Values estimated by a neural network for possibly hypothetical materials (not calculations):

Within ML-DFT-r2SCAN, Mg5Rh3 in Cmmm, No. 65 is found to have a lateral contraction ratio ν of 0.281.

Within ML-r²SCAN+rVV10 with HSE06 band edges, the monoclinic Co2Al9 (101)/orthorhombic Ca3VN3 (010) contact (remark: this method failed a lab check) is found to have a p-type Schottky barrier of 1.36 eV.